Machine-learning estimates

1. Pd₂ZrMgSb₂ (No. 122): ML-r2SCAN meta-GGA e⁻ polaron eff. mass 0.69 m₀
2. Sr₃Ge₂₅Ir₉Rh₂S (No. 139): ML-r2SCAN meta-GGA universal anisotropic index 0.227
3. RuHf₃Sb₇ (No. 62): ML-r2SCAN meta-GGA ε2^inter(5 eV) 12.5
4. ScN (No. 216), Sc self-interstitial, in the growth that favours it most: ML-r²SCAN with HSE06 band edges (remark: further charges may be stable) formation energy (charge +2, Fermi level at VBM) -1.85 eV